Estimated by a model fitted to DFT

[surrogate HSE06 hybrid DFT] monoclinic HfO2 (space group P21/c), P on O's site next to Ti on Hf's site: association energy for (P_{O}-Ti_{Hf})³⁺ from P_{O}³⁺ + Ti_{Hf}⁰ (positive if bound) = 1.45 eV
[estimated HSE06 hybrid DFT] corundum (Al2O3), vacancy–Mn defect pair (V_{Al}–Mn_{i}): association energy for (V_{Al}-Mn_{i})⁺ from V_{Al}²⁻ + Mn_{i}³⁺ (positive if bound) = 5 eV
[ML-predicted HSE06 hybrid DFT] monoclinic ZrO2 (space group P21/c), Sc on Zr's site next to Zn on Zr's site: association energy for Fermi level at the host's own trapped hole's level (positive if bound) = 0.6 eV
[surrogate HSE06 hybrid DFT] 4H-SiC (space group P63mc), F on C's site next to Zr on Si's site: association energy for (F_{C}-Zr_{Si})⁺ from F_{C}⁺ + Zr_{Si}⁰ (positive if bound) = 1.3 eV
[ML-estimated HSE06 hybrid DFT] AlN, Sn–Cr defect pair (Sn_{Al}–Cr_{i}): association energy for (Sn_{Al}-Cr_{i})²⁺ from Sn_{Al}⁺ + Cr_{i}⁺ (positive if bound) = -0.48 eV
[ML-estimated r2SCAN meta-GGA] Si, diffusion of the Mg_{Si}-V_{Si} complex, q=-1: migration barrier = 1.9 eV